Surrogate-model predictions

Calculations on Dy(10-11) on PrMg2(100) with estimated r2SCAN+rVV10 yield a work of separation per unit area of 2.05 J/m2. With estimated r2SCAN+rVV10, we obtain for the BaF2(110) (fluorite structure)/In(101) interface (remark: this method failed a lab check: a work of adhesion's change between two substrates) an interface separation energy of 0.35 J/m2. Calculations on P63/mmc CuS(0001) on P4/mmm TaRu(110) with estimated r2SCAN+rVV10 yield a work of separation per unit area of 3.01 J/m2. Calculations on Ba5Nb4O15(0001) on CsCl(110) with estimated r2SCAN+rVV10 yield a work of separation per unit area of 0.44 J/m2. With estimated r2SCAN+rVV10, we obtain for Pd2B(010) on NaInS2(10-14) (remark: this method failed a lab check: work of separation) a work of separation per unit area of 1.02 J/m2. Calculations on P63/mmc ZrNi3(10-10) on P63/mmc Ti2AlN(0001) with estimated r2SCAN+rVV10 yield a work of separation per unit area of 5.16 J/m2. Calculations on TaC(100) on LuVO4(110) with estimated r2SCAN+rVV10 (remark: this method failed a lab check: work of separation) yield a work of separation per unit area of 1.19 J/m2. With estimated r2SCAN+rVV10, we obtain for BaWO4(001) on NaYS2(10-14) a work of separation per unit area of 0.89 J/m2. Calculations on 6H SiC(0001)B on Fm-3m HfO2(111) with estimated r2SCAN+rVV10 yield a work of separation per unit area of 1.53 J/m2. Calculations on Sb2Se3(100) on cubic PbTiO3(110) with estimated r2SCAN+rVV10 yield a work of separation per unit area of 0.47 J/m2. With estimated r2SCAN+rVV10, we obtain for CrB(010) on LiAlSi(100) (remark: this method failed a lab check: work of separation) a work of separation per unit area of 4.48 J/m2. Calculations on ScGe(001) on YGe3(010) with estimated r2SCAN+rVV10 yield a work of separation per unit area of 1.93 J/m2. With estimated r2SCAN+rVV10, we obtain for Cmcm ZrSi(001) on Fm-3m HfB12(110) a work of separation per unit area of 3.58 J/m2. With estimated r2SCAN+rVV10, we obtain for PrMg(111) on MgI2(0001) (remark: this method failed a lab check: work of separation) a work of separation per unit area of 0.39 J/m2. Calculations on R3m NiS(11-20) on Im-3m W(100) with estimated r2SCAN+rVV10 yield a work of separation per unit area of 3.94 J/m2. With estimated r2SCAN+rVV10, we obtain for Pnma BeAl2O4(101) on Pnma Sr2Sn(100) a work of separation per unit area of 1.62 J/m2.